| Compound | Space group | Case | Theory | Remark | Result |
|---|---|---|---|---|---|
| rhombohedral Ca3PbCl8 (10-11) | R-3m | from the bulk band edges | ML-DFT-HSE06 | - | valence band maximum below the vacuum level 7.78 eV |
| junction between Hg0.5Zn0.375Mg0.125S and Ga0.875Al0.125As (substrate: ZnS(001)) | - | - | ML-HSE06 + spin-orbit coupling | this method failed a lab check | VBO (Hg0.5Zn0.375Mg0.125S relative to Al0.125Ga0.875As) -1.13 eV |
| a-HfO2–crystalline NiW interface, with 2 O/nm² at the interface | - | - | ML-DFT-r2SCAN | a learned potential made the glass | work of adhesion W_ad for rigid separation 2.98 J m⁻² |
| glassy (Ta2O5)0.504(TiO2)0.286(BaO)0.211 | - | - | ML-r²SCAN+rVV10 | a learned potential made the glass | dens. 6.80 g/cm³ |
| triclinic Rb4BeSnC2N2O14 | P-1 | - | ML-DFT-r2SCAN | - | average electron effective mass 3.6 m₀ |
| Ag (001) bonded to NaTaO3 (120) | - | - | ML-r²SCAN+rVV10 | this method failed a lab check | W_sep 0.49 J m⁻² |
| monoclinic Dy3PaC4 | C2/m | - | ML-r²SCAN+rVV10 | 4f levels left out | estimated energy band gap 0.00 eV |
| rhombohedral Al2InSi6C6N3 | R-3m | - | ML-DFT-r2SCAN | - | ΔE_f -0.53 eV/atom |
| hexagonal Ge3N4 | P63/m | Co atom occupying a Ge lattice site | ML-DD-RSH-CAM | further charges may be stable | acceptor level (0/-) above E_v 1.33 eV |
| KCaPt6N2 | Fmmm | (011) surface | ML-r²SCAN+rVV10 | - | electron work function 3.59 eV |
| Lu5Si3 on Si(001), with segregated Te | - | - | ML-r²SCAN with HSE06 band edges | this method failed a lab check | E_c − E_F at the interface 0.21 eV |
| Li3Nb7O19 | P63/m | - | ML-r²SCAN+U | - | bulk modulus B_0 143 GPa |
| triclinic V21Ga3Cu8O8 | P-1 | - | ML-DFT-r2SCAN | - | ΔE_f -0.93 eV/atom |
| rhombohedral RbTbSe2 (0001) deposited on monoclinic Bi2In4S9 (001) | - | - | ML-r²SCAN+rVV10 | this method failed a lab check | W_sep 0.42 J m⁻² |
| tetragonal GdBi2O4Br | P4/mmm | - | ML-r²SCAN and HSE06 | - | high-frequency relative permittivity 5.16 |
| hexagonal Er3CuGeS7 | P63 | Cu on the S site | ML-DD-RSH-CAM | further charges may be stable; 4f levels left out | donor level (+/0) above E_v 2.26 eV |